Estimates, from a fitted model

# ML-estimated formation enthalpy [eV/atom]; ML-estimated fusion temperature [K]; ML-estimated modulus of compression [GPa]
I1 N1 Si1, -0.83, 1084, 30.3
Ge3 Pd5, -0.54, 1272, 154
Co3 Sn7, -0.11, 1098, 110
Sm1 Zn4, -0.37, 1210, 75
La1 Mg1 O3, -3.31, 2249, 140
LaIn2, -0.58, 1544, 56
SrCe0.94Y0.06O2.975, -3.54, 2185, 112
Br19 Hg2 Mn2 Rb11, -1.65, 743, 15.6